Estimates, from a fitted model

ML-estimated volume per atom [Å³ per atom]:
Nb6GaP3H4O26 | 12.2
Y0.56Sb1.44O3 | 16.5
EuRb(PSe4)2 | 29
RbBe4Bi3O9 (P2/c, #13) | 14.0